BaSr₃O₄ [Cmmm], Ca_O center
functional: ML-DFT-HSE06
remark: further charges may be stable
donor level (0/+) above E_v: 3.71 eV

a-Ga₀.₉₅Zr₀.₀₅O₁.₅₂
functional: ML-r²SCAN+rVV10
remark: a learned potential made the glass
mass density: 5.25 g/cc

junction between GaSb₀.₅₆₂₅As₀.₄₃₇₅ and Ga₀.₂₅In₀.₇₅As on GaAs(001)
functional: ML-HSE06 + SOC
remark: this method failed a lab check
conduction band offset ΔE_c (positive if lower in GaAs₀.₄₃₇₅Sb₀.₅₆₂₅): -0.71 eV

CaBe2Te3 [Pc]
functional: ML-r²SCAN+rVV10
electron effective mass m*: 0.61 m₀

CaCu₂Ru₃O₉ [C2/c]
functional: ML-DFT-r2SCAN
estimated bandgap: 0.00 eV

a-C-H-Si (33 at.% H and 15 at.% Si, balance C, ρ = 1.668 g/cm³)
functional: ML-r²SCAN+rVV10
remark: a learned potential made the glass
formation energy: 0.24 eV per atom

LaInS₂ [R3̄m]
functional: ML-r²SCAN+rVV10
shear elastic modulus: 20.3 GPa

V₂Sn₂TeSe [I4̄2m]
functional: ML-r²SCAN+D4
formation energy from the elements: -0.32 eV per atom

RbNaCaLu4O8 [Cmc21], (110) surface, from the bulk band edges
functional: ML-DFT-HSE06
IP: 5.17 eV

β-Al0.25In0.5Ga1.25O3/β-AlGaO3 on β-Ga2O3(001)
functional: an ML model of a dielectric-dependent hybrid + SOC
remark: this method failed a lab check
conduction band offset ΔE_c (positive if lower in β-Al₀.₂₅In₀.₅Ga₁.₂₅O₃): 1.09 eV

CdCuOSe [P4/nmm]
functional: ML-DFT-r2SCAN
formation energy from the elements: -0.63 eV per atom

KC₃ON₄H [P2₁/c]
functional: ML-DFT-HSE06
estimated bandgap: 3.87 eV

amorphous La₀.₈Zr₀.₂O₁.₆ on a 1L molybdenum disulfide substrate
functional: ML-r²SCAN with hybrid band edges
remark: a learned potential made the glass; this method failed a lab check
conduction-edge offset (La₀.₈Zr₀.₂O₁.₆ relative to MoS₂): 3.67 eV

matlockite-structured lanthanum oxybromide (001) covered by molybdenum (110)
functional: ML-r²SCAN+rVV10 with HSE06 band edges
Schottky barrier Φ_n: 1.23 eV

a-Hf₀.₇₄Ti₀.₁₃Ba₀.₀₈Zr₀.₀₅O₁.₉₂
functional: ML-DFT-r2SCAN
remark: a learned potential made the glass
low-frequency dielectric constant: 19.2

Co3Ni6Ir2Pd3 [Cm]
functional: ML-DFT-r2SCAN
estimated bandgap: 0.00 eV